# Machine-learning estimates

Task: estimate the ML-HSE06 + SOC result for the InAs/InAlSb (In content 31.25%) interface on GaSb(001) (remark: this method failed a lab check).
Answer: hole barrier from the first layer into the second -0.44 eV

Task: estimate the ML-DFT-r2SCAN result for Al2Co6Fe13Ga [P6_3/mmc, hexagonal].
Answer: predicted band gap 0.00 eV

Q: What does ML-r2SCAN+rVV10 give for amorphous La39Y37Ba15Si9 oxide (remark: a learned potential made the glass)?
A: The density is 5.45 g/cm³.

Q: What does ML-r2SCAN+U give for FeLaNaO6Tc [P2_1/m, monoclinic]?
A: The formation energy is -2.30 eV per atom.